Surrogate-model predictions for possibly hypothetical materials

ScGa/Si(110) interface, with Ge segregation
functional: ML-r2SCAN with HSE06 band edges
remark: this method failed a lab check
electron barrier: 0.31 eV

VH2/InAs(001) interface
functional: ML-r2SCAN with HSE06 band edges
remark: this method failed a lab check
electron barrier: -0.52 eV

TaC/GaN(0001) interface
functional: ML-r2SCAN with HSE06 band edges
remark: this method failed a lab check
electron barrier: 1.08 eV

ScCo/β-Ga2O3(-201) interface
functional: ML-r2SCAN with HSE06 band edges
remark: this method failed a lab check
electron barrier: -0.37 eV

Tb/c-BN(001) interface
functional: ML-r2SCAN with HSE06 band edges
remark: this method failed a lab check; 4f levels left out
electron barrier: 3.47 eV

RhPb on CdSe(0001)
functional: ML-r2SCAN with HSE06 band edges
remark: this method failed a lab check
electron barrier: -0.12 eV

V3Ge on 6H-SiC(0001)
functional: ML-r2SCAN with HSE06 band edges
remark: this method failed a lab check
electron barrier: 0.68 eV

MgGa2/Ge(111) interface
functional: ML-r2SCAN with HSE06 band edges
remark: this method failed a lab check
electron barrier: 0.56 eV

PdCoO2 on AlGaAs2(110)
functional: ML-r2SCAN with HSE06 band edges
remark: this method failed a lab check
electron barrier: 0.97 eV

Sc3RuC4/Si(110) interface
functional: ML-r2SCAN with HSE06 band edges
remark: this method failed a lab check
electron barrier: 0.41 eV

Nb5Si3/Cd2SeTe(001) interface
functional: ML-r2SCAN with HSE06 band edges
remark: this method failed a lab check
electron barrier: 0.03 eV

Ca5Ge3/AlP(001) interface
functional: ML-r2SCAN with HSE06 band edges
remark: this method failed a lab check
electron barrier: 0.53 eV